# Estimates from a network trained on simulations for possibly hypothetical materials (not first-principles results)

| formula | symmetry | system | theory | result |
|---|---|---|---|---|
| Al$_{6}$TeO$_{12}$ | No. 12 | - | ML-r2SCAN | directionally averaged lattice thermal conductivity κ$_{l}$ at room temperature for a monoisotopic composition (Peierls–Boltzmann equation, r2SCAN) 19.3 W/mK |
| Gd2HfSc2Se3O15 | P-1 | - | ML-r2SCAN | directionally averaged lattice thermal conductivity κ$_{l}$ at room temperature for a monoisotopic composition (Peierls–Boltzmann equation, r2SCAN) 1.85 W/mK |
| Ac2TiGa2Se8S2 | Cm | at 300 K | ML-r2SCAN+rVV10 | κ$_{lat}$ without phonon-isotope scattering 1.05 W/mK |
| Sr2InO3I | P4/nmm | - | ML-r2SCAN | directionally averaged lattice thermal conductivity κ$_{l}$ at room temperature for a monoisotopic composition (Peierls–Boltzmann equation, r2SCAN) 2.28 W/mK |
| YGe3S3 | P-31m | at 300 K | ML-r2SCAN | κ$_{lat}$ without phonon-isotope scattering 5.5 W/mK |
| GaSeO$_{3}$ | No. 14 | for T = 300 K | ML-r2SCAN+rVV10 | κ$_{lat}$ without phonon-isotope scattering 2.96 W/mK |
| Ni$_{2}$Mg$_{3}$CaH$_{8}$ | No. 1 | for T = 300 K | ML-r2SCAN | κ$_{lat}$ without phonon-isotope scattering 2.61 W/mK |
| Sc$_{2}$Y$_{9}$AcS$_{18}$ | No. 11 | for T = 300 K | ML-r2SCAN | κ$_{lat}$ without phonon-isotope scattering 1.97 W/mK |
| molybdenum trioxide | No. 168 | temperature: 300 | ML-r2SCAN | directionally averaged lattice thermal conductivity κ$_{l}$ at room temperature for a monoisotopic composition (Peierls–Boltzmann equation, r2SCAN) 6.2 W/mK |
| La3ReO6Cl3 | P63/m | at 300 K | ML-r2SCAN | κ$_{lat}$ without phonon-isotope scattering 2.52 W/mK |
| Sc$_{5}$NaTe$_{8}$ | No. 216 | for T = 300 K | ML-r2SCAN+rVV10 | κ$_{lat}$ without phonon-isotope scattering 1.61 W/mK |
| Ba$_{3}$SbN | No. 194 | for T = 300 K | ML-r2SCAN+rVV10 | κ$_{lat}$ without phonon-isotope scattering 1.54 W/mK |